Estimates for ideal, clean interfaces

P-31m Ta2N(10-10) with a Cmc21 WP2(010) overlayer / ML-estimated r²SCAN+rVV10 / ideal work of separation (W_sep): 2.99 J/m^2
Fm-3m Co2MnSi(111) on Pm-3m Ni3Ge(100) / ML-estimated r²SCAN+rVV10 / ideal work of separation (W_sep): 4.49 J/m^2
Fm-3m Ni(100) on I4/mcm Ta2B(211) / ML-estimated r²SCAN+rVV10 / ideal work of separation (W_sep): 5.01 J/m^2
Cmcm AgCuS(010) with a Pm-3m SrZrO3(100) overlayer / ML-estimated r²SCAN+rVV10 / ideal work of separation (W_sep): 0.67 J/m^2
P63/mmc Nd(0001) with a Fd-3m LiGa(111) overlayer / ML-estimated r²SCAN+rVV10 / ideal work of separation (W_sep): 1.46 J/m^2
P63/mmc WSe2(0001) with an I41/amd Sn(101) overlayer / ML-estimated r²SCAN+rVV10 (remark: this method failed a lab check: work of separation) / ideal work of separation (W_sep): 0.38 J/m^2
Tl(0001) on ZrO2(210) (polar orthorhombic hafnia structure) / ML-estimated r²SCAN+rVV10 (remark: this method failed a lab check: a work of adhesion's change between two substrates) / separation work: 0.61 J/m^2
LaAlO3(10−14)/Pt(001) interface / ML-estimated r²SCAN+rVV10 (remark: this method failed a lab check: a work of adhesion's change between two substrates) / separation work: 1.56 J/m^2
P63/mmc Zr(10-11) with a Cmcm ZrGe2(001) overlayer / ML-estimated r²SCAN+rVV10 / ideal work of separation (W_sep): 3.69 J/m^2
P-6m2 LiPd(0001) with a Cmce Ga(111) overlayer / ML-estimated r²SCAN+rVV10 / ideal work of separation (W_sep): 2.64 J/m^2
Pm-3n W(100) with a Fm-3m Ni(100) overlayer / ML-estimated r²SCAN+rVV10 / ideal work of separation (W_sep): 5.74 J/m^2
Fm-3m Au(111) with an I4/mcm Nb5Ge3(211) overlayer / ML-estimated r²SCAN+rVV10 / ideal work of separation (W_sep): 2.99 J/m^2
P-1 HfZrO4(001) [baddeleyite (001)] with a Pm-3m YMg(100) overlayer / ML-estimated r²SCAN+rVV10 (remark: this method failed a lab check: work of separation) / ideal work of separation (W_sep): 3.11 J/m^2
I222 Ag2BaSnS4(100) with a Pnma PdSi(101) overlayer / ML-estimated r²SCAN+rVV10 (remark: this method failed a lab check: work of separation) / ideal work of separation (W_sep): 1.16 J/m^2
R-3m Bi2Te2Se(0001) with a Pbca HfO2(010) overlayer / ML-estimated r²SCAN+rVV10 / ideal work of separation (W_sep): 0.38 J/m^2
P42/mnm SnO2(100) with a P63/mcm Zr5Al3C(10-10) overlayer / ML-estimated r²SCAN+rVV10 (remark: this method failed a lab check: work of separation) / ideal work of separation (W_sep): 4.31 J/m^2